ML-r2SCAN+rVV10 predicts that a cubic CsPbBr3(110)/SiC(100) [F-43m] junction, coincidence cell 2 (remark: this method failed a lab check) has an ideal work of separation (W_sep) of 1.70 J/m2. ML-r2SCAN+rVV10 predicts that a SrPd5(0001)/Ca2SnO4(010) junction, coincidence cell 2 (remark: this method failed a lab check) has an ideal work of separation (W_sep) of 1.92 J/m2. ML-r2SCAN+rVV10 gives I4/mcm Co2B(101) on Fd-3m Si(111) (remark: this method failed a lab check) an ideal work of separation (W_sep) of 3.69 J/m2. ML-r2SCAN+rVV10 predicts that a CuGaS2(110)/Ni3Ge(111) junction (remark: this method failed a lab check) has an ideal work of separation (W_sep) of 1.79 J/m2. ML-r2SCAN+rVV10 predicts that a Ge2ON2(100)/trigonal SiO2(10-11) junction, coincidence cell 2 (remark: this method failed a lab check) has an ideal work of separation (W_sep) of 3.76 J/m2. ML-r2SCAN+rVV10 predicts that a Bi(0001)/K2PdCl4(001) junction (remark: this method failed a lab check) has an ideal work of separation (W_sep) of 0.16 J/m2. ML-r2SCAN+rVV10 predicts that a monoclinic MoTe2(001)/ZrSiO4(100) junction (remark: this method failed a lab check) has an ideal work of separation (W_sep) of 0.35 J/m2. ML-r2SCAN+rVV10 gives a ScPt(110)/LiBr(100) junction (remark: this method failed a lab check) an ideal work of separation (W_sep) of 0.54 J/m2. ML-r2SCAN+rVV10 predicts that a LaLuO3(001)/FeP2(101) junction (remark: this method failed a lab check) has an ideal work of separation (W_sep) of 1.83 J/m2. ML-r2SCAN+rVV10 gives a TiO2(110) [P4_2/mnm]/MgCN2(01-12) junction (remark: this method failed a lab check) an ideal work of separation (W_sep) of 0.66 J/m2. ML-r2SCAN+rVV10 predicts that a rhombohedral InSe(0001)/Cu3Al(001) junction (remark: this method failed a lab check) has an ideal work of separation (W_sep) of 0.57 J/m2. ML-r2SCAN+rVV10 predicts that Pnnm FeSe2(101) on Pnma Ru2Si(001) (remark: this method failed a lab check) has an ideal work of separation (W_sep) of 2.26 J/m2.